Estimates, from a fitted model

Each compound, then its ML-estimated indentation hardness [HV]
TiFe2AlPd: 643
Rb2Pd2.9Mn0.1S4: 160
Li2GeS3: 250
TbV2Ge2: 594
TiGe4Te3: 230
Fe2Hf0.8Ti0.2: 1000
AsInSeZn [R3m]: 280
CaCu(CO3)2: 450
YbNi3C: 578
PrP2Pt2Zr: 671
ErFeS4: 400
Rh0.978Ru0.026Pt0.006Ga0.003Ni0.003Sb [Pnma]: 558
TiAlNi [P63/mmc]: 800
Fe2.9V0.1Ge: 490
Cr3Au4: 280
La2NiS4: 330